- monoclinic InLaCa2Se4 (space group P2/m): ML-DFT-HSE06 estimated band gap 0.6 eV
- NaBaAs (space group F-43m): ML-DFT-HSE06 estimated band gap 1.7 eV
- monoclinic Ga3In2O6 (space group C2/m): ML-DFT-HSE06 estimated band gap 0.6 eV
- triclinic Hg8MoAs7P8 (space group P1): ML-DFT-HSE06 estimated band gap 0.0 eV
- tetragonal MgPbAg2S4 (space group I-4): ML-HSEsol estimated band gap 1.1 eV
- monoclinic PtSr2Sb2 (space group C2/m): ML-DFT-HSE06 estimated band gap 0.0 eV
- monoclinic Co2Zr3Si4 (space group C2/m): ML-DFT-HSE06 estimated band gap 0.0 eV
- perite BiPbO2Cl: ML-DFT-HSE06 estimated band gap 3.1 eV
- tetragonal Pa2Cs2O5F2 (space group I4/mmm): ML-DFT-HSE06 estimated band gap 4.7 eV
- orthorhombic CuLuPbS3 (space group Cmcm): ML-HSE06+D3 estimated band gap 2.2 eV
- orthorhombic Au6Sc5Ca (space group Immm): ML-DFT-HSE06 estimated band gap 0.0 eV
- orthorhombic C6H9NO3 (space group Pca21): ML-DD-r2SCANH with spin-orbit coupling estimated band gap 8.1 eV
- trigonal Np2NiRb3O9 (space group P-3m1): ML-DFT-HSE06 estimated band gap 2.3 eV
- rhombohedral BiSnO3 (space group R3): ML-DD-RSH-CAM with spin-orbit coupling estimated band gap 2.6 eV
- orthorhombic SmLaSiO5 (space group Pmmm): ML-DFT-HSE06 (remark: 4f levels left out) estimated band gap 5.7 eV
- Hf15VPb2O34 (space group P1): ML-DFT-HSE06 estimated band gap 2.9 eV